Provenance: each value below was estimated by a machine-learned model emulating the named method, and none was calculated or measured. Some random noise has been added.

Modelling Cu(111) bonded to fluorite-type SrF2(110) with an amount of Mg equivalent to 0.56 ML in between (remark: not checked against measurements) with surrogate r²SCAN, one finds that the work of separation after relaxation is 0.8 J m⁻².
Turning to Mg at a site normally held by Ge at the interface of Ni3Si on Ge(110) (remark: an idealized interface), the surrogate r²SCAN best-site segregation energy amounts to -1.7 eV.
Property: binding energy (positive if they attract) (between neutral defects); system: the Na–Au complex (Na_Ti–Au_i) in anatase (TiO2); surrogate HSE06 value: 2.0 eV.
For the defect in diamond cubic Si made by adding the Ag interstitial to the vacancy-centred As4V cluster, the capture energy (drop in energy on adding one neutral interstitial to the neutral cluster) expected from surrogate HSE06 is about 2.84 eV.
Estimated pair binding energy (neutral defects, positive = bound) for a Pd substitutional on Si neighboring a Sb substitutional on Ge in zinc-blende Si0.5Ge0.5 (modeled as an ordered alloy) (surrogate HSE06): 1.6 eV.
